Estimates for ideal, clean interfaces

Formula & Theory & Remark & Work of separation [J m⁻²] \\
\hline
BaO(110)–Ga(010) interface & ML-predicted r²SCAN+rVV10 & this method failed a lab check: a work of adhesion's change between two substrates & 1.29 \\
TiRe(110) (Pm-3m) on top of LaPb3(110) (Pm-3m) & ML-predicted r²SCAN+rVV10 & - & 2.52 \\
I41md NbP(001) on P-421c Pd4S(110) & ML-predicted r²SCAN+rVV10 & - & 4.18 \\
K2PdCl6(111) (Fm-3m) on top of CuInO2(01-12) (R-3m) & ML-predicted r²SCAN+rVV10 & - & 0.8 \\
P-3m1 Ag2F(01-11) on Fm-3m Pt(100) & ML-predicted r²SCAN+rVV10 & - & 2.26 \\
LiZn(110) (Fd-3m) on top of Tm(10-11) (P6_3/mmc) & ML-predicted r²SCAN+rVV10 & - & 2.02 \\
Rb2S(110) (Fm-3m) on top of AgCl(100) (Fm-3m) & ML-predicted r²SCAN+rVV10 & - & 0.77 \\
InSb(110) (F-43m) on top of CdS(11-20) (P6_3mc) & ML-predicted r²SCAN+rVV10 & - & 0.39 \\
Fm-3m LuS(100) on Pm-3m TiTc(110) & ML-predicted r²SCAN+rVV10 & - & 2.31 \\
ScAl3(110) (Pm-3m) on top of AgI(110) (F-43m) & ML-predicted r²SCAN+rVV10 & this method failed a lab check: work of separation & 1.2 \\
Cmcm ZrTe5(010) on Fm-3m ThO2(111) & ML-predicted r²SCAN+rVV10 & this method failed a lab check: work of separation & 0.34 \\
RuO2(101) (P4_2/mnm) on top of YSi2(001) (I4_1/amd) & ML-predicted r²SCAN+rVV10 & - & 3.54 \\
C(0001) (P6_3/mmc) on top of BaAl2Te4(100) (P4/nbm) & ML-predicted r²SCAN+rVV10 & this method failed a lab check: work of separation & 0.19 \\
ThNi2(10-11) (P6/mmm) on top of SrO(100) (Fm-3m) & ML-predicted r²SCAN+rVV10 & this method failed a lab check: work of separation & 0.98 \\
Si-terminated Mo3Si(110)–Cu(001) interface & ML-predicted r²SCAN+rVV10 & this method has passed no lab check, and failed one on pairs that react & 3.42 \\
PtTe2(0001) (P-3m1) on top of AgAuF4(112) (I4/mcm) & ML-predicted r²SCAN+rVV10 & this method failed a lab check: work of separation & 0.49 \\
F-43m BAs(110) on R-3c TeO3(01-12) & ML-predicted r²SCAN+rVV10 & - & 3.31 \\
B-terminated YB2(0001)–Pd(111) interface & ML-predicted r²SCAN+rVV10 & this method has passed no lab check, and failed one on pairs that react & 4.94 \\
Pnma PtSi(011) on Fmmm Cs2P3(111) & ML-predicted r²SCAN+rVV10 & this method failed a lab check: work of separation & 0.8 \\
RuAl(100) (Pm-3m) on top of V3Sb(110) (Pm-3n) & ML-predicted r²SCAN+rVV10 & - & 6.91 \\
RhSi(110) (P2_13) on top of Ni(111) (Fm-3m) & ML-predicted r²SCAN+rVV10 & - & 3.86 \\
R-3m RbErO2(0001) on P63mc CdBr2(0001) & ML-predicted r²SCAN+rVV10 & - & 0.23 \\
BaO-terminated BaSnO3(001)–La(111) interface & ML-predicted r²SCAN+rVV10 & this method failed a lab check: a work of adhesion's change between two substrates & 1.21 \\
Pt2Si(100) (I4/mmm) on top of SrN6(011) (Fddd) & ML-predicted r²SCAN+rVV10 & this method failed a lab check: work of separation & 0.59 \\